Predictions of a model fitted to DFT for real and hypothetical materials (not first-principles results)

ML-r²SCAN+rVV10 run on monolayer SnSe supported on graphite finished: unrelaxed interfacial cleavage energy = 0.3 J/m^2
ML-r²SCAN+rVV10 run on monolayer PtSe₂ supported on Sn (101) finished: unrelaxed interfacial cleavage energy = 0.5 J/m^2
ML-r²SCAN+rVV10 run on monolayer PtTe₂ supported on In (001) finished: unrelaxed interfacial cleavage energy = 0.5 J/m^2
ML-r²SCAN+rVV10 run on monolayer WSe2 on In(101) finished: unrelaxed interfacial cleavage energy = 0.4 J/m^2